Approximate values from a learned model for real and hypothetical materials (not calculations).

[ML-HSE06 + spin-orbit coupling] Ga0.8125In0.1875As/AlSb0.625As0.375 heterojunction grown on GaAs0.4375Sb0.5625(110) (remark: this method failed a lab check): electron barrier from the first layer into the second = 0.88 eV
[ML-HSE06 + spin-orbit coupling] Ga0.6875In0.3125As/magnesium sulfide heterojunction grown on Ge(110) (remark: this method failed a lab check): electron barrier from the first layer into the second = 0.82 eV
[ML-HSE06 + spin-orbit coupling] In0.375Ga0.625As0.875Sb0.125/Sn0.0625Ge0.9375 on GaSb(001) (remark: this method failed a lab check): electron barrier from the first layer into the second = -0.01 eV
[ML-HSE06 + spin-orbit coupling] In0.875Ga0.125As0.875Sb0.125/In0.375Al0.3125Ga0.3125As heterojunction grown on InAs(110) (remark: this method failed a lab check): electron barrier from the first layer into the second = 0.20 eV
[ML-HSE06 + spin-orbit coupling] Al0.1875Ga0.8125As0.25Sb0.75/In0.25Al0.75As0.6875Sb0.3125 heterojunction grown on GaSb(001) (remark: this method failed a lab check): electron barrier from the first layer into the second = 0.22 eV
[ML-HSE06 + spin-orbit coupling] gallium arsenide/AlAs0.625P0.0625Sb0.3125 heterojunction grown on GaSb(001) (remark: this method failed a lab check): electron barrier from the first layer into the second = 0.69 eV
[ML-HSE06 + spin-orbit coupling] Ga0.6875In0.3125Sb/zinc telluride heterojunction grown on InP(110) (remark: this method failed a lab check): electron barrier from the first layer into the second = 0.76 eV
[ML-HSE06 + spin-orbit coupling] Al0.375Ga0.625As0.5625Sb0.4375/AlSb0.25P0.75 heterojunction grown on Zn0.4375Mg0.5625S(110) (remark: this method failed a lab check): electron barrier from the first layer into the second = -0.30 eV